Estimates, from a fitted model

# ML-estimated highest phonon frequency [cm⁻¹]; ML-estimated formation energy [eV/at.]
Cu0.4Ba0.6F2 = 527 -3.29
EuCuOS = 424 -2.00
Al2CuLi2Te5 = 376 -0.70
Mg2As0.75P1.25O7 = 1215 -2.63
Zn2MnTiO6 = 721 -2.27
Cr2NaO8Y = 936 -2.32
Bi2Ti4Zn = 319 -0.36
RbS5SnTa (P-1) = 428 -0.98
Na4Sr3Si2N6 = 870 -0.91
K3Sb2I9 = 174 -0.88
Ag2O12P4Sr = 1231 -2.30
magnesium germanium diarsenide (MgGeAs2) = 313 -0.34
Ca2O6TaTm = 795 -3.53
Ge2Mn3Te6 = 270 -0.34
Co4Ir2O9 = 705 -1.15
NiS4Sc2 = 383 -1.67
Er11Si10 = 339 -0.87
scandium(III) bromide (ScBr3) (Pnma) = 284 -1.99
CuO3Pd = 620 -0.55
AlFe3O6 = 738 -2.12
BaGe3O9Si = 1017 -2.46
Sb2Se6Sr2Zn = 239 -1.06
AgFeGeO4 = 801 -1.48
Ta4Zn3S16 = 436 -0.91